Machine-learning estimates, not calculations

We ran surrogate r²SCAN+rVV10 on tetragonal MnGa(001) on an orthorhombic YSi(001) substrate and found that its work of separation is 2.6 J/m².
We ran surrogate r²SCAN+rVV10 on fcc Cu(111) on a tetragonal Ta2Si(112) substrate and found that its work of separation is 3.7 J/m².
We ran surrogate r²SCAN+rVV10 on tetragonal FeNi(001) on a hexagonal Ta2AlC(0001) substrate and found that its work of separation is 4.9 J/m².
When cubic BaMoO3(110) on a rhombohedral KLuS2(10-14) substrate is calculated with surrogate r²SCAN+rVV10 (remark: this method failed a lab check: work of separation), the work of separation is 1 J/m².
We ran surrogate r²SCAN+rVV10 on Pm-3m ScAl3(111) on Imma BaAg2(011) and found that its work of separation is 1.5 J/m².
We ran surrogate r²SCAN+rVV10 on FeB-type ZrGe(001) on a cubic Na2S(111) substrate (remark: this method failed a lab check: work of separation) and found that its work of separation is 0.7 J/m².
We ran surrogate r²SCAN+rVV10 on cubic FeNi3(111) on a cubic ZrO2(111) substrate (remark: this method failed a lab check: work of separation) and found that its work of separation is 1.3 J/m².
We ran surrogate r²SCAN+rVV10 on R-3m PdCoO2(01-15) on Fm-3m Ni(111) and found that its work of separation is 2.4 J/m².
When Td-TaIrTe4(001) on a cubic ThN(100) substrate is calculated with surrogate r²SCAN+rVV10, the work of separation is 1.2 J/m².
When In(101) on top of PbF2(110) is calculated with surrogate r²SCAN+rVV10 (remark: this method failed a lab check: a work of adhesion's change between two substrates), the work of separation is 0.4 J/m².
We ran surrogate r²SCAN+rVV10 on I41/a ZrGeO4(112) on Fm-3m PbTe(110) and found that its work of separation is 0.8 J/m².
We ran surrogate r²SCAN+rVV10 on hexagonal K3Sb(0001) on a trigonal CaZn2P2(0001) substrate and found that its work of separation is 0.5 J/m².
When Pnma IrSi(101) on Fm-3m Cu(100) is calculated with surrogate r²SCAN+rVV10, the work of separation is 3.2 J/m².
We ran surrogate r²SCAN+rVV10 on rhombohedral SrZrN2(10-14) on a tetragonal Y2Ge2O7(001) substrate and found that its work of separation is 1.4 J/m².
We ran surrogate r²SCAN+rVV10 on P63/mmc Pt2B(0001) on I-42m Cu2CdGeTe4(001) (remark: this method failed a lab check: work of separation) and found that its work of separation is 1.7 J/m².
We ran surrogate r²SCAN+rVV10 on trigonal CaZn2P2(0001) on a cubic CuBr(111)A substrate and found that its work of separation is 0.9 J/m².
We ran surrogate r²SCAN+rVV10 on P6/mmm ThNi2(0001) on P63/mmc Hf(0001) and found that its work of separation is 4.8 J/m².
When hexagonal Ho(10-11) on an AuCu3-type TmIn3(111) substrate is calculated with surrogate r²SCAN+rVV10, the work of separation is 2.2 J/m².
We ran surrogate r²SCAN+rVV10 on orthorhombic Ru5Si3(110) on a L12 ScRh3(110) substrate and found that its work of separation is 4.9 J/m².
We ran surrogate r²SCAN+rVV10 on trigonal SiTe2(10-10) on a fcc Pt(100) substrate and found that its work of separation is 2.9 J/m².
We ran surrogate r²SCAN+rVV10 on cubic SrZrO3(110) on a hexagonal AlN(10-10) substrate and found that its work of separation is 2.1 J/m².
When P63mc BeO(11-20) on P42/mnm MgH2(100) is calculated with surrogate r²SCAN+rVV10, the work of separation is 0.6 J/m².
When Fm-3m Cu(100) on I4/mcm W2B(001) is calculated with surrogate r²SCAN+rVV10, the work of separation is 4.7 J/m².
We ran surrogate r²SCAN+rVV10 on Cu3Au(111) on top of Ta2C(0001) (remark: this method has passed no lab check, and failed one on pairs that react) and found that its work of separation is 4.3 J/m².